# Learned estimates of DFT results for possibly hypothetical materials (not calculations)

amorphous B54Si38Bi8 oxide; ML-r2SCAN+rVV10 (remark: a learned potential made the glass); tensile modulus 36.5 GPa
amorphous Bi40Nb35Fe25 oxide; ML-r2SCAN+rVV10 (remark: a learned potential made the glass); tensile modulus 63 GPa
amorphous Ge20Si65Te15 (at.%); ML-r2SCAN+rVV10 (remark: a learned potential made the glass); tensile modulus 74 GPa
amorphous Zr41Sn10Te49 (at.%); ML-r2SCAN+rVV10 (remark: a learned potential made the glass); tensile modulus 47.8 GPa
amorphous (ZrO2)0.639(SiO2)0.314(Ta2O5)0.047; ML-r2SCAN+rVV10 (remark: a learned potential made the glass); tensile modulus 106 GPa
amorphous Ge26As23Te21Se30 (at.%); ML-r2SCAN+rVV10 (remark: a learned potential made the glass); tensile modulus 21.3 GPa
amorphous Ga11Sb10Te72Se7 (at.%); ML-r2SCAN+rVV10 (remark: a learned potential made the glass); tensile modulus 21.2 GPa
amorphous (Bi2O3)0.471(TiO2)0.309(HfO2)0.221; ML-r2SCAN+rVV10 (remark: a learned potential made the glass); tensile modulus 65 GPa
amorphous (PbO)0.817(Ta2O5)0.124(La2O3)0.059; ML-r2SCAN+rVV10 (remark: a learned potential made the glass); tensile modulus 38.1 GPa
amorphous Ga60As22Sb18 (at.%); ML-r2SCAN+rVV10 (remark: a learned potential made the glass); tensile modulus 58 GPa
amorphous Si20Hf69Se11; ML-r2SCAN+rVV10 (remark: a learned potential made the glass); tensile modulus 124 GPa
amorphous Si93Ba7 oxide; ML-r2SCAN+rVV10 (remark: a learned potential made the glass); tensile modulus 63 GPa
amorphous (HfO2)0.491(Y2O3)0.227(SiO2)0.282; ML-r2SCAN+rVV10 (remark: a learned potential made the glass); tensile modulus 116 GPa
amorphous La18Sb15S67 (at.%); ML-r2SCAN+rVV10 (remark: a learned potential made the glass); tensile modulus 28.6 GPa
amorphous Mg32Ge21Si19Se28 (at.%); ML-r2SCAN+rVV10 (remark: a learned potential made the glass); tensile modulus 61 GPa
amorphous Bi75Si16Hf6Ti3 oxide; ML-r2SCAN+rVV10 (remark: a learned potential made the glass); tensile modulus 51.8 GPa
amorphous Pb28Si8As9Te55 (at.%); ML-r2SCAN+rVV10 (remark: a learned potential made the glass); tensile modulus 21.0 GPa
amorphous Sb21Se32Te47; ML-r2SCAN+rVV10 (remark: a learned potential made the glass); tensile modulus 19.6 GPa
amorphous Lu2O3; ML-r2SCAN+rVV10 (remark: a learned potential made the glass); tensile modulus 120 GPa
amorphous (B2O3)0.389(WO3)0.336(Y2O3)0.137(SiO2)0.137; ML-r2SCAN+rVV10 (remark: a learned potential made the glass); tensile modulus 48.3 GPa
amorphous Cu44Zr35Ti21 (at.%); ML-r²SCAN (remark: a learned potential made the glass; the modulus is about 15% above a fully relaxed glass's); tensile modulus 82 GPa
amorphous Fe72Bi14B14 (at.%); ML-r²SCAN (remark: a learned potential made the glass; the modulus is about 15% above a fully relaxed glass's); tensile modulus 99 GPa
amorphous Sb59Zn23W18 oxide; ML-r2SCAN+rVV10 (remark: a learned potential made the glass); tensile modulus 76 GPa
amorphous (Ta2O5)0.258(HfO2)0.365(GeO2)0.377; ML-r2SCAN+rVV10 (remark: a learned potential made the glass); tensile modulus 90 GPa
amorphous Hf21As33Se13S33 (at.%); ML-r2SCAN+rVV10 (remark: a learned potential made the glass); tensile modulus 36.2 GPa
amorphous Si70B19H11 (density 2.191 g/cm³); ML-r2SCAN+rVV10 (remark: a learned potential made the glass); tensile modulus 108 GPa
amorphous Sn70In15Ge9Si6 oxide; ML-r2SCAN+rVV10 (remark: a learned potential made the glass); tensile modulus 116 GPa
amorphous Ge16Te41Se43 (at.%); ML-r2SCAN+rVV10 (remark: a learned potential made the glass); tensile modulus 16.3 GPa
amorphous Y45Zr29Si26 oxide; ML-r2SCAN+rVV10 (remark: a learned potential made the glass); tensile modulus 110 GPa
amorphous Co62Ca26Mg9Si3; ML-r²SCAN (remark: a learned potential made the glass; the modulus is about 15% above a fully relaxed glass's); tensile modulus 59 GPa
amorphous (HfO2)0.523(SiO2)0.451(Al2O3)0.026; ML-r2SCAN+rVV10 (remark: a learned potential made the glass); tensile modulus 99 GPa
amorphous Co58Y23B19 (at.%); ML-r²SCAN (remark: a learned potential made the glass; the modulus is about 15% above a fully relaxed glass's); tensile modulus 102 GPa